Surrogate-model predictions

ML-predicted DFT-HSE06 gives the chlorine-aluminum pair (Cl(i)–Al(C)) in 4H-carborundum [P63mc, hexagonal] (remark: shallow levels aren't counted) a (+/0) donor level above the valence band of 1.13 eV.